Estimates from a network trained on simulations for materials that may not exist (not simulated directly)

| compound | space group | case | functional | ionization potential [eV] |
|---|---|---|---|---|
| calcium nitride chloride (Ca₂NCl) | R-3m | (11-20) slab, from the bulk band edges | ML-r2SCAN+rVV10 | 3.46 |
| AgGeVO₅ | Pmna | (001) slab, from the bulk band edges | ML-DFT-r2SCAN | 6.97 |
| Cs₃RbMo₂O₈ | P-3m1 | (01-12) slab, from the bulk band edges | ML-DFT-HSE06 | 7.11 |
| SrAg2(CO3)2 | R-3 | (0001) surface, from the bulk band edges | ML-DFT-r2SCAN | 5.77 |